Machine-learning estimates, not calculations

With surrogate r2SCAN+rVV10, we obtain for K₂MgH₄(001) covered by LaRh₂(100) (remark: this method failed a lab check: work of separation) a work of separation of 0.9 J/m². With surrogate r2SCAN+rVV10, we obtain for Re(10-10) covered by NbAs(101) a work of separation of 4.1 J/m². With surrogate r2SCAN+rVV10, we obtain for TaB₂(10-11) covered by TiGa₃(112) a work of separation of 2.4 J/m². With surrogate r2SCAN+rVV10, we obtain for Pm-3n Nb3Ge(100) on R3m Ga3PO7(11-20) (remark: this method failed a lab check: work of separation) a work of separation of 3.1 J/m². Calculations on Nb₃Te(100) covered by Ti₃AlN(100) with surrogate r2SCAN+rVV10 yield a work of separation of 3.1 J/m². Calculations on AuI(001) covered by MoSi₂(101) with surrogate r2SCAN+rVV10 (remark: this method failed a lab check: work of separation) yield a work of separation of 0.7 J/m². Calculations on Fm-3m Au(100) on P42/m PdS(001) with surrogate r2SCAN+rVV10 (remark: this method failed a lab check: work of separation) yield a work of separation of 1.6 J/m². With surrogate r2SCAN+rVV10, we obtain for MgTiO₃(01-12) covered by 1T'-MoTe₂(001) (remark: this method failed a lab check: work of separation) a work of separation of 0.3 J/m². With surrogate r2SCAN+rVV10, we obtain for K₂HgO₂(001) covered by tetragonal MoO₂(001) (remark: this method failed a lab check: work of separation) a work of separation of 0.8 J/m². Calculations on the interface between Ir(001) and Sr₂TiO₄(001) with surrogate r2SCAN+rVV10 (remark: this method failed a lab check: a work of adhesion's change between two substrates) yield a work of separation of 1.3 J/m². With surrogate r2SCAN+rVV10, we obtain for KLaS₂(10-11) covered by Bi(0001) (remark: this method failed a lab check: work of separation) a work of separation of 0.3 J/m². With surrogate r2SCAN+rVV10, we obtain for SrCaSi(001) covered by IrF₃(01-12) a work of separation of 2.9 J/m². Calculations on Bi(0001) on Ca-ended CaSnO3(010) (orthorhombic perovskite structure) with surrogate r2SCAN+rVV10 (remark: this method failed a lab check: a work of adhesion's change between two substrates) yield a work of separation of 0.4 J/m². Calculations on AuBr(001) covered by Li(110) with surrogate r2SCAN+rVV10 (remark: this method failed a lab check: work of separation) yield a work of separation of 1.5 J/m². With surrogate r2SCAN+rVV10, we obtain for the interface between Pt(001) and W-ended WC(0001) (remark: this method has passed no lab check, and failed one on pairs that react) a work of separation of 6 J/m². Calculations on Fe(110) on MoN-ended MoN(11−20) (δ-MoN structure) with surrogate r2SCAN+rVV10 (remark: this method has passed no lab check, and failed one on pairs that react) yield a work of separation of 3.8 J/m².